Calculated results with some random noise added

1. Al2O3 (R-3c), Cl migration by the interstitial mechanism, corundum, charge +1: approximate HSE06 migration barrier (in all three dimensions) 1.56 eV
2. Si, diffusion of interstitial S, q = 0: approximate r²SCAN migration barrier (in all three dimensions) 1.81 eV
3. TaC (Fm-3m), Si migration by the vacancy mechanism, rock-salt, on Ta's site, paired with a vacancy of Ta: approximate r²SCAN (remark: The lowest form has the vacancy as far from the guest as the definition allows, so they may repel, and be kept together only by the definition) migration barrier (in all three dimensions) 4.33 eV
4. zircon-type HfSiO<sub>4</sub>, O-vacancy-assisted migration of O-site Cl, q = +1: approximate HSE06 (remark: At the highest saddle the closed shell isn't the lowest electronic state) migration barrier (in all three dimensions) 3.92 eV
5. WSe2 (P63/mmc), As migration by the interstitial mechanism, bulk 2H, charge 0, unpaired electrons: 1: approximate r²SCAN migration barrier (within the (0 0 1) plane) 0.53 eV
6. InP, In-vacancy-assisted migration of In-site Ti, q = -2: approximate HSE06 migration barrier (in all three dimensions) 1.24 eV
7. rhombohedral LiTaO<sub>3</sub>, diffusion of interstitial P, q = +5: approximate r²SCAN (remark: In r2SCAN a form with the displaced host atom further from the guest, or the host further rearranged, lies up to 1.1 eV below the lowest compact form; The lowest form's or the saddle's largest moves, in the smaller cell and then in HSE06, add up to over 0.8 Å, so HSE06's value is less sure) migration barrier (in all three dimensions) 2.28 eV
8. monoclinic ZrO<sub>2</sub>, diffusion of interstitial F, q = -1: approximate r²SCAN (remark: The lowest form's or the saddle's largest moves, in the smaller cell and then in HSE06, add up to over 0.8 Å, so HSE06's value is less sure) migration barrier (within the (1 0 0) plane) 2.14 eV
9. SnO2 (P42/mnm), Cl migration by the interstitial mechanism, rutile, charge -1: approximate HSE06 migration barrier (along [0 0 1]) 0.09 eV
10. AlAs (F-43m), C migration by the interstitial mechanism, zinc-blende, charge 0, unpaired electrons: 2: approximate r²SCAN (remark: The search reached its limit of time before it had tried every likely hop, so a lower path is likelier than usual; If the spin changes on the way, to 0 unpaired electrons, the barrier in r2SCAN could be as low as 0.93 eV; If the spin changes on the way, to 0 unpaired electrons, the barrier in HSE06 could be as low as 0.80 eV) migration barrier (in all three dimensions) 1.72 eV
11. bulk 2H-MoS<sub>2</sub>, diffusion of interstitial Cl, q = -1: approximate r²SCAN (remark: r2SCAN's barrier changed by -0.26 eV from the smaller supercell to the larger, so it may not be converged in the cell's size) migration barrier (within the (0 0 1) plane) 1.05 eV
12. GaAs, diffusion of interstitial Ag, q = +1: approximate HSE06 migration barrier (in all three dimensions) 0.63 eV
13. bixbyite In<sub>2</sub>O<sub>3</sub>, In-vacancy-assisted migration of In-site Sc, q = -3: approximate HSE06 migration barrier (in all three dimensions) 1.86 eV
14. α-quartz SiO<sub>2</sub>, O-vacancy-assisted migration of O-site S, q = 0: approximate r²SCAN (remark: At the highest saddle the closed shell isn't the lowest electronic state) migration barrier (along [0 0 1]) 4.85 eV
15. BAs (F-43m), Se migration by the vacancy mechanism, zinc-blende, on As's site, paired with a vacancy of As, charge 0: approximate HSE06 (remark: In r2SCAN the search met a form with two or more host atoms on other elements' sites, 4.9 eV under the path's top; The r2SCAN search in 64 sites also met a path whose top is at only about 6.1 eV; The program warned of unstable_filling at the lowest form or on the highest hop, so an electronic state may not be the lowest; At the highest saddle the closed shell isn't the lowest electronic state) migration barrier (in all three dimensions) 6.36 eV
16. TaN (P-6m2), Zr migration by the vacancy mechanism, WC-type, on Ta's site, paired with a vacancy of Ta: approximate r²SCAN migration barrier (in all three dimensions) 4.12 eV
17. hexagonal La<sub>2</sub>O<sub>3</sub>, O-vacancy-assisted migration of O-site F, q = +3: approximate r²SCAN (remark: The guest and the vacancy have formal charges of one sign, so they may repel, and be kept together only by the definition) migration barrier (within the (0 0 1) plane) 0.57 eV
18. Sc2O3 (Ia-3), Pd migration by the interstitial mechanism, bixbyite, charge +2, unpaired electrons: 2: approximate r²SCAN (remark: If the spin changes on the way, to 0 unpaired electrons, the barrier in r2SCAN could be as low as 1.37 eV; If the spin changes on the way, to 0 unpaired electrons, the barrier in HSE06 could be as low as 1.28 eV) migration barrier (in all three dimensions) 2.18 eV
19. β-Ga<sub>2</sub>O<sub>3</sub>, diffusion of interstitial Br, q = -1: approximate r²SCAN (remark: In r2SCAN a form with the displaced host atom further from the guest, or the host further rearranged, lies up to 0.2 eV below the lowest compact form) migration barrier (along [0 1 0]) 0.93 eV
20. zinc blende BN, diffusion of interstitial Br, q = -1: approximate HSE06 migration barrier (in all three dimensions) 3.91 eV
21. hcp Ti, Ti-vacancy-assisted migration of Ti-site Au: approximate r²SCAN migration barrier (within the (0 0 1) plane) 0.59 eV
22. monoclinic HfO<sub>2</sub>, diffusion of interstitial Pd, q = 0: approximate r²SCAN migration barrier (within the (1 0 0) plane) 2.54 eV
23. Nb, diffusion of interstitial B: approximate r²SCAN migration barrier (in all three dimensions) 1.07 eV